Surrogate-model predictions

wurtzite BeO (P63mc), complex of Na on the Be site and a F interstitial
functional: surrogate HSE06
complex binding energy with E_F at mid-gap: 0.08 eV